{"formula": "ZrCuZn4", "sg": "No. 51", "xc": "ML-r2SCAN meta-GGA", "minimum unscreened plasma energy over polarizations [eV]": 3.22}
{"formula": "Na16Hg3Te8", "sg": "No. 123", "xc": "ML-r²SCAN+rVV10", "electron effective mass along [001] [m0]": 1.24}